# Approximate values from a learned model for possibly hypothetical materials (not simulated directly)

compound & theory & remark & result \\
\hline
CdTe/In0.3125Al0.6875As on InP(001) & ML-HSE06 with spin–orbit coupling & this method failed a lab check & valence-band offset (CdTe minus In$_{0.3125}$Al$_{0.6875}$As) 0.56 eV \\
Zn$_{0.8125}$Mg$_{0.1875}$Se$_{0.5625}$Te$_{0.4375}$/GaAsSb (Sb fraction 0.5) heterojunction grown on In$_{0.125}$Ga$_{0.875}$Sb(110) & ML-HSE06 with spin–orbit coupling & this method failed a lab check & valence-band offset (Zn$_{0.8125}$Mg$_{0.1875}$Se$_{0.5625}$Te$_{0.4375}$ minus GaAs$_{0.5}$Sb$_{0.5}$) -0.97 eV \\
SiGe (Ge fraction 0.59375)/GeSn (Sn fraction 0.09375) heterojunction grown on Si(001) & ML-HSE06 with spin–orbit coupling & this method failed a lab check & valence-band offset (Si$_{0.40625}$Ge$_{0.59375}$ minus Ge$_{0.90625}$Sn$_{0.09375}$) -0.64 eV \\
In$_{0.125}$Ga$_{0.875}$As$_{0.1875}$Sb$_{0.8125}$/AlGaSb (Al fraction 0.5) heterojunction grown on In$_{0.5}$Al$_{0.5}$Sb(001) & ML-HSE06 with spin–orbit coupling & this method failed a lab check & valence-band offset (In$_{0.125}$Ga$_{0.875}$As$_{0.1875}$Sb$_{0.8125}$ minus Al$_{0.5}$Ga$_{0.5}$Sb) 0.23 eV \\
In0.375Al0.625As0.1875P0.8125/In0.75Al0.25P on GaSb(110) & ML-HSE06 with spin–orbit coupling & this method failed a lab check & valence-band offset (In$_{0.375}$Al$_{0.625}$As$_{0.1875}$P$_{0.8125}$ minus In$_{0.75}$Al$_{0.25}$P) 0.03 eV \\
Ge/In$_{0.1875}$Al$_{0.8125}$As$_{0.75}$Sb$_{0.25}$ heterojunction grown on In$_{0.25}$Ga$_{0.75}$As(001) & ML-HSE06 with spin–orbit coupling & this method failed a lab check & valence-band offset (Ge minus In$_{0.1875}$Al$_{0.8125}$As$_{0.75}$Sb$_{0.25}$) 0.68 eV \\
AlGaSb (Al fraction 0.8125)/CdSe heterojunction grown on GaSb(001) & ML-HSE06 with spin–orbit coupling & this method failed a lab check & valence-band offset (Al$_{0.8125}$Ga$_{0.1875}$Sb minus CdSe) 1.21 eV \\
In0.375Ga0.625As/InAs0.5P0.5 on AlAs0.3125Sb0.6875(001) & ML-HSE06 with spin–orbit coupling & this method failed a lab check & valence-band offset (In$_{0.375}$Ga$_{0.625}$As minus InAs$_{0.5}$P$_{0.5}$) 0.32 eV \\
ZnCdSe (Zn fraction 0.5)/InGaSb (In fraction 0.1875) heterojunction grown on InP(001) & ML-HSE06 with spin–orbit coupling & this method failed a lab check & valence-band offset (Zn$_{0.5}$Cd$_{0.5}$Se minus In$_{0.1875}$Ga$_{0.8125}$Sb) -1.75 eV \\
In$_{0.5625}$Al$_{0.1875}$Ga$_{0.25}$As/MgSe heterojunction grown on InP(110) & ML-HSE06 with spin–orbit coupling & this method failed a lab check & valence-band offset (In$_{0.5625}$Al$_{0.1875}$Ga$_{0.25}$As minus MgSe) 1.86 eV \\
SiGe (Ge fraction 0.90625)/AlGaAs (Al fraction 0.375) heterojunction grown on GaAs(110) & ML-HSE06 with spin–orbit coupling & this method failed a lab check & valence-band offset (Si$_{0.09375}$Ge$_{0.90625}$ minus Al$_{0.375}$Ga$_{0.625}$As) 0.78 eV \\
Al0.4375Ga0.5625As/Si0.875Ge0.03125Sn0.09375 on Ge(110) & ML-HSE06 with spin–orbit coupling & this method failed a lab check & valence-band offset (Al$_{0.4375}$Ga$_{0.5625}$As minus Si$_{0.875}$Ge$_{0.03125}$Sn$_{0.09375}$) -0.35 eV \\
Al$_{0.375}$Ga$_{0.625}$P$_{0.5}$Sb$_{0.5}$/In$_{0.6875}$Al$_{0.25}$Ga$_{0.0625}$As heterojunction grown on AlP$_{0.25}$Sb$_{0.75}$(110) & ML-HSE06 with spin–orbit coupling & this method failed a lab check & valence-band offset (Al$_{0.375}$Ga$_{0.625}$P$_{0.5}$Sb$_{0.5}$ minus In$_{0.6875}$Al$_{0.25}$Ga$_{0.0625}$As) 0.31 eV \\
CdTe/GaAsSb (Sb fraction 0.875) heterojunction grown on GaSb(001) & ML-HSE06 with spin–orbit coupling & this method failed a lab check & valence-band offset (CdTe minus GaAs$_{0.125}$Sb$_{0.875}$) -0.51 eV \\
In$_{0.8125}$Ga$_{0.1875}$As$_{0.3125}$P$_{0.6875}$/GaSb heterojunction grown on GaSb(001) & ML-HSE06 with spin–orbit coupling & this method failed a lab check & valence-band offset (In$_{0.8125}$Ga$_{0.1875}$As$_{0.3125}$P$_{0.6875}$ minus GaSb) -0.63 eV \\
Hg$_{0.3125}$Zn$_{0.6875}$S$_{0.3125}$Se$_{0.6875}$/Si$_{0.25}$Ge$_{0.6875}$Sn$_{0.0625}$ heterojunction grown on MgS(110) & ML-HSE06 with spin–orbit coupling & this method failed a lab check & valence-band offset (Hg$_{0.3125}$Zn$_{0.6875}$S$_{0.3125}$Se$_{0.6875}$ minus Si$_{0.25}$Ge$_{0.6875}$Sn$_{0.0625}$) -1.13 eV \\